Crystal	Symmetry	Method	Atomic volume [Å^3/atom]
Cs3K3Li2Na2O12Os2	C2/m	ML-r2SCAN meta-GGA	15.9
CaMnO4	P21/c	ML-r2SCAN meta-GGA	13.0
Ba4CaN6Ni3Sn	Amm2	ML-r2SCAN meta-GGA	19.1
C10Fe2Ga6ZnZr15	P1	ML-r2SCAN meta-GGA	15.5
AuBaCu4	Pmmm	ML-r2SCAN meta-GGA	18.3
Ca4TiSi2Ag4Se6S6	P-1	ML-r2SCAN meta-GGA	23.0
RbMgPuCl6	P-31c	ML-r2SCAN+U	32.7
Bi3ScSe3Te3	P-1	ML-rev-vdW-DF2	31.1